These calculated values have been blurred a little, so none is exact

Hf0.5Zr0.5O2 in hafnia's polar orthorhombic form, with Hf and Zr in alternate (001) planes, nearest-neighbour configuration of substitutional Ta on the Hf site and a single Si atom replacing Hf / approximate HSE06 / E_B (neutral): -0.26 eV
monoclinic HfO2, substitutional Nb on the Hf sublattice / approximate HSE06 / thermodynamic +1/0 level above the valence band: 3.88 eV